Fm-3m Rb2S(111) on Fm-3m Cu(111), fit 2 by ML-r2SCAN+rVV10 (remark: this method failed a lab check) -> work of separation 0.44 J/m²
P-3m1 Sb2Te(0001) on Pnma MoO3(100) by ML-r2SCAN+rVV10 (remark: this method failed a lab check) -> work of separation 0.35 J/m²
C2/c BiVO4(010) on Pbam Ca2SnO4(010) by ML-r2SCAN+rVV10 (remark: this method failed a lab check) -> work of separation 1.54 J/m²
tetragonal HfO$_{2}$ (100) covered by ScGe$_{2}$ (010), lattice match 3 by ML-r2SCAN+rVV10 (remark: this method failed a lab check) -> work of separation 1.59 J/m²
SnO$_{2}$ (101) covered by HfGe$_{2}$ (010) by ML-r2SCAN+rVV10 (remark: this method failed a lab check) -> work of separation 2.93 J/m²
Nb (110) covered by PdAs$_{2}$ (100) by ML-r2SCAN+rVV10 (remark: this method failed a lab check) -> work of separation 3.24 J/m²
ZrSe$_{2}$ (0001) covered by TeO$_{3}$ (0001) by ML-r2SCAN+rVV10 (remark: this method failed a lab check) -> work of separation 1.08 J/m²
Sb$_{2}$Te$_{3}$ (0001) covered by cubic La (110) by ML-r2SCAN+rVV10 (remark: this method failed a lab check) -> work of separation 2.18 J/m²
P-3m1 Mg3Nb6O11(0001) on R-3m PtCoO2(01-12) by ML-r2SCAN+rVV10 (remark: this method failed a lab check) -> work of separation 1.90 J/m²
Sr$_{3}$AsN (100) [Pnma] covered by RuSi (110) by ML-r2SCAN+rVV10 (remark: this method failed a lab check) -> work of separation 1.87 J/m²
cubic HfO$_{2}$ (110) covered by hexagonal CdSe (11$\bar{2}$0) by ML-r2SCAN+rVV10 (remark: this method failed a lab check) -> work of separation 0.71 J/m²
P21/c Co2Al9(001) on Pm-3m YbHg(110), fit 2 by ML-r2SCAN+rVV10 (remark: this method failed a lab check) -> work of separation 2.17 J/m²
Pnnm NiSb2(010) on R-3m B6O(01-12) by ML-r2SCAN+rVV10 (remark: this method failed a lab check) -> work of separation 1.97 J/m²
Cmc21 Bi2GeO5(100) on F-43m AlAs(110) by ML-r2SCAN+rVV10 (remark: this method failed a lab check) -> work of separation 1.77 J/m²
Fm-3m CaO(100) on Pmc21 ScAlN2(100) [wurtzite (11-20)] by ML-r2SCAN+rVV10 (remark: this method failed a lab check) -> work of separation 1.25 J/m²
Ba$_{3}$V$_{2}$O$_{8}$ (0001) covered by Ti$_{2}$AlN (0001) by ML-r2SCAN+rVV10 (remark: this method failed a lab check) -> work of separation 1.13 J/m²